Estimates for ideal, clean interfaces

Formula  Theory  Remark  Work of separation [J/m²]
cubic lithium antimonide (100)/cubic sodium iodide (110) interface  ML-estimated r2SCAN+rVV10  -  0.4
cubic sodium(110)/orthorhombic Ru₂Si(010) interface  ML-estimated r2SCAN+rVV10  -  1.5
rhombohedral antimony(011̄5)/rhombohedral cesium oxide (0001) interface  ML-estimated r2SCAN+rVV10  this method failed a lab check: work of separation  0.4
cubic SrTl(110)/trigonal CaZn₂As₂(101̄1) interface  ML-estimated r2SCAN+rVV10  this method failed a lab check: work of separation  0.8
tetragonal Bi₂OS₂(001)/tetragonal lanthanum oxytelluride (102) interface  ML-estimated r2SCAN+rVV10  -  0.6
cubic HfMo₂(111)/rhombohedral RbTbS₂(101̄4) interface  ML-estimated r2SCAN+rVV10  this method failed a lab check: work of separation  1.8
trigonal silica(011̄1)/cubic strontium chloride (110) interface  ML-estimated r2SCAN+rVV10  -  1.1
tetragonal molybdenum disilicide (101)/hexagonal rhenium(0001) interface  ML-estimated r2SCAN+rVV10  -  4.6
Fm-3m KF(100) on P-3m1 SrZn2As2(10-11)  ML-estimated r2SCAN+rVV10  -  0.4
rhombohedral germanium telluride (112̄0)/rhombohedral RbHoO₂(101̄4) interface  ML-estimated r2SCAN+rVV10  -  0.5
orthorhombic YGe₃(001)/cubic chromium(111) interface  ML-estimated r2SCAN+rVV10  -  3.2
cubic indium monotelluride (100)/tetragonal magnesium fluoride (101) interface  ML-estimated r2SCAN+rVV10  this method failed a lab check: work of separation  0.4